In place of calculations or measurements, all entries below give a machine-learned model's estimate of what the named method would yield. Some random noise has been added.

According to surrogate HSE06, the defect-defect binding energy for an interstitial N atom and the Cd-on-Ge substitution in adjacent positions in the germanium lattice (remark: all defects neutral) equals 1.3 eV.
For Co at an interstitial site attached to a monovacancy with one Te substituted in its first shell in Ge (Fd-3m), we find the surrogate HSE06 incremental binding energy (separate cluster and interstitial minus the combined complex, all neutral) to be 3.3 eV.
For the pair binding strength (energy by which the neutral pair lies below its separate neutral constituents) of Ca on a host lattice site next to substitutional Co in germanium, surrogate HSE06 yields 1.4 eV.
We consider Sn occupying one Si site in the first coordination shell of an interstitial F atom in SiGe (remark: all defects neutral), for which the surrogate HSE06 pair binding energy is 0.68 eV.
We consider one Ag atom in an interstitial position held at the dopant-decorated vacancy BiV in Si (Fd-3m) (remark: all defects neutral), for which the surrogate HSE06 binding energy of the added interstitial is 3.6 eV.
Density functional theory with surrogate HSE06 puts the interstitial trapping energy for a monovacancy with one P substituted in its first shell in germanium with the vanadium interstitial attached (remark: all defects neutral) at about 3.69 eV.
According to surrogate HSE06, the pair binding strength (energy by which the neutral pair lies below its separate neutral constituents) for germanium with Li at an interstitial site sitting right next to Nb substituting for Ge equals 0.2 eV.
For reference, the surrogate HSE06 stepwise interstitial binding energy for a monovacancy with two C substituted in its first shell in Si (Fd-3m) with one Na atom in an interstitial position attached (remark: all defects neutral) is 3.77 eV.
Within surrogate HSE06, the pairing energy (isolated neutral defects minus neutral pair, positive if bound) for Cd substituting for Ge as a nearest neighbour of the Ag interstitial in Ge (Fd-3m) comes to 1.4 eV.
The surrogate HSE06 number for the attachment energy (one extra neutral interstitial joining a neutral cluster, positive if bound) of the complex formed when an extra Zn atom between lattice sites joins a vacancy decorated with three As on adjacent substitutional sites in Ge is 4.12 eV.
Note on Cl at an interstitial site added to a complex of one vacancy and one P on adjoining lattice sites in Ge: sequential binding energy (energy with which the preformed neutral cluster holds one further neutral interstitial) with surrogate HSE06 is 2.6 eV.
In the case of the Ti_i defect attached to a vacancy decorated with three Te on adjacent substitutional sites in germanium (remark: all defects neutral), the binding energy of the added interstitial from surrogate HSE06 is about 1.2 eV.
Here the binding energy (drop in energy from two distant neutral defects to one neutral pair) for the 1NN complex of Zr occupying one Si site with the Co_Ge substitutional defect in SiGe, ordered as zinc blende (the real alloy is random) is given by surrogate HSE06 as 1.8 eV.
Surrogate HSE06 | the Na interstitial adjacent to one Pd atom in an interstitial position in SiGe, ordered as zinc blende (the real alloy is random) | pair stabilization energy (energy saved by combining two neutral defects into a neutral complex) | about 0.88 eV
